Surrogate-model predictions

formula, method, remark, work of separation W_sep [J/m^2]
hexagonal Sc₅Ge₃(0001)/trigonal BaMg₂As₂(0001), ML-estimated r2SCAN+rVV10, this method failed a lab check: work of separation, 2.17
FeB-type ZrGe(010)/tetragonal Nb₅Ge₃(110), ML-estimated r2SCAN+rVV10, -, 3.14
rock-salt ThSe(100)/fcc Ni(111), ML-estimated r2SCAN+rVV10, -, 2.97
interface between Rh(111) and wolframite-type MgWO₄(010), ML-estimated r2SCAN+rVV10, this method failed a lab check: a work of adhesion's change between two substrates, 0.86
orthorhombic CrB(010)/SnSe(111) [Cmcm], ML-estimated r2SCAN+rVV10, this method failed a lab check: work of separation, 2.69
hexagonal Ru(0001)/orthorhombic LaFeO₃(110), ML-estimated r2SCAN+rVV10, this method failed a lab check: work of separation, 1.46
cubic YIr₂(110)/cubic LaAlO₃(110), ML-estimated r2SCAN+rVV10, this method failed a lab check: work of separation, 1.74
InSe(0001) [P6₃/mmc]/rock-salt CdO(100), ML-estimated r2SCAN+rVV10, -, 0.44
Pm-3m LaCd(100) on Fdd2 Y3Ge5(001), ML-estimated r2SCAN+rVV10, -, 2.4
interface between Al(111) and ruthenium diboride-type RuB₂(110), ML-estimated r2SCAN+rVV10, "this method has passed no lab check, and failed one on pairs that react", 2.83
tetragonal Hf₃Si₂(110)/WC-type ZrTe(101̄1), ML-estimated r2SCAN+rVV10, -, 3.24
Pm-3m AuZn(100) on Fd-3m Pd13Te3(111), ML-estimated r2SCAN+rVV10, -, 3.48
interface between AgMg(110) and ZrO₂(110) (polar orthorhombic hafnia type), ML-estimated r2SCAN+rVV10, this method failed a lab check: a work of adhesion's change between two substrates, 1.28
rock-salt InTe(100)/rutile IrO₂(100), ML-estimated r2SCAN+rVV10, -, 1.72
A15 Nb₃Au(100)/orthorhombic BiVO₄(010), ML-estimated r2SCAN+rVV10, this method failed a lab check: work of separation, 2.91
hexagonal Si₃N₄(101̄0)/trigonal BaMg₂As₂(0001), ML-estimated r2SCAN+rVV10, -, 1.89
cubic NiMnSb(111)/hcp Os(101̄0), ML-estimated r2SCAN+rVV10, -, 4.41
cubic NiAl(111)/CsCl-type TmTl(111), ML-estimated r2SCAN+rVV10, -, 2.89
P4/nmm TmOI(001) on Fm-3m CaS(100), ML-estimated r2SCAN+rVV10, -, 0.39
cubic V₃Ge(100)/AlB2-type YSi₂(112̄0), ML-estimated r2SCAN+rVV10, -, 3.02
Pm-3m CoGa(110) on R32 Ni3Se2(10-11), ML-estimated r2SCAN+rVV10, -, 1.98
bcc Nb(110)/tetragonal TaO₂(100), ML-estimated r2SCAN+rVV10, -, 2.46
WC-type ZrTe(112̄0)/tetragonal CoSn₂(100), ML-estimated r2SCAN+rVV10, -, 1.44
F-43m LiZnP(110) on F-43m BeS(110), ML-estimated r2SCAN+rVV10, -, 0.32
orthorhombic Zn₂SnO₄(101) [spinel (111)]/trigonal CaO₂H₂(0001), ML-estimated r2SCAN+rVV10, -, 1
rhombohedral RbErS₂(101̄4)/2H-AgAlO₂(101̄0), ML-estimated r2SCAN+rVV10, -, 0.74
tetragonal CrO₂(100)/cubic VN(100), ML-estimated r2SCAN+rVV10, -, 2.38
cubic KCl(100)/cubic SiC₂N₄(100), ML-estimated r2SCAN+rVV10, -, 0.42
antifluorite Rh₂P(111)/C15 YRh₂(111), ML-estimated r2SCAN+rVV10, -, 3.27
Pm-3m MgAu(100) on F-43m ZnSe(100), ML-estimated r2SCAN+rVV10, this method failed a lab check: work of separation, 1.18
tetragonal MnPd(110)/cubic TiN(100), ML-estimated r2SCAN+rVV10, -, 1.79
TaN(101̄0) [P6̄2m]/hexagonal WC(112̄0), ML-estimated r2SCAN+rVV10, -, 7.57